formula & theory & remark & result \\
\hline
In₀.₈₇₅Ga₀.₁₂₅As₀.₆₂₅P₀.₃₇₅/GaAs₀.₆₈₇₅Sb₀.₃₁₂₅ heterojunction, strained to GaAs (001) & ML-HSE06+SOC & this method failed a lab check & Ec(GaAs₀.₆₈₇₅Sb₀.₃₁₂₅) - Ec(In₀.₈₇₅Ga₀.₁₂₅As₀.₆₂₅P₀.₃₇₅) 0.5 eV \\
In₀.₀₆₂₅Al₀.₃₁₂₅Ga₀.₆₂₅N/GaN heterojunction, strained to GaN (0001) & ML-HSE06+SOC & this method failed a lab check & Ec(GaN) - Ec(In₀.₀₆₂₅Al₀.₃₁₂₅Ga₀.₆₂₅N) -0.2 eV \\